Values estimated by a neural network:

Q: What does ML-r2SCAN, quasi-harmonic to first order give for Ga3Ac3Sb4 (I-43d, #220)?
A: The r2SCAN-calculated average linear thermal expansivity at T = 300 K is 15 10⁻⁶/K.

Task: estimate the ML-r2SCAN result for Al22Zn7O40 (C2, #5).
Answer: average linear thermal expansion coefficient at 300 K 5 10⁻⁶/K

Q: What does ML-r2SCAN+rVV10 give for ordered Mo0.25W0.75O3 (I41/a, #88)?
A: The average linear thermal expansion coefficient at 300 K is 10 10⁻⁶/K.

Task: estimate the ML-r2SCAN, quasi-harmonic to first order result for Hf3LaN4 (P63/mmc, #194).
Answer: r2SCAN-calculated average linear thermal expansivity at T = 300 K 7 10⁻⁶/K